# Surrogate-model predictions for materials that may not exist (not first-principles results)

a trirutile Bi2MgO6 (101)/orthorhombic Ca2SnO4 (010) junction, fit 2 was studied in ML-r2SCAN+rVV10 with HSE06 band edges, where its valence band step from the substrate to the film equals -0.2 eV.